# Properties predicted by machine learning

Calculations on Rb4Hf3Tl2Ag2Te12 [C2/c, #15] (absolute temperature 300 K) with ML-r2SCAN+rVV10 yield a lattice thermal conductivity of 0.37 W/(m K).
Calculations on Rb2ZrP2S6 [P-3, #147] (absolute temperature 300 K) with ML-r2SCAN+rVV10 yield a lattice thermal conductivity of 0.89 W/(m K).
Calculations on CdBeTe2 [I-42d, #122] (absolute temperature 300 K) with ML-r2SCAN+rVV10 yield a lattice thermal conductivity of 6.6 W/(m K).
Calculations on calcium silicon nitride (CaSiN2) [Pna2_1, #33] (absolute temperature 300 K) with ML-r²SCAN yield a lattice thermal conductivity of 9.1 W/(m K).
Calculations on ZnPdScF7 [P4_32_12, #96] (absolute temperature 300 K) with ML-r²SCAN yield a lattice thermal conductivity of 3.00 W/(m K).
With ML-r²SCAN, we obtain for ScAgGe [F-43m, #216] (absolute temperature 300 K) a lattice thermal conductivity of 8.3 W/(m K).
Calculations on BaMg3GeN4 [Cm, #8] (absolute temperature 300 K) with ML-r²SCAN yield a lattice thermal conductivity of 7.1 W/(m K).
With ML-r²SCAN, we obtain for Ta2VCu7Se8S3 [P2_1/c, #14] (absolute temperature 300 K) a lattice thermal conductivity of 3.52 W/(m K).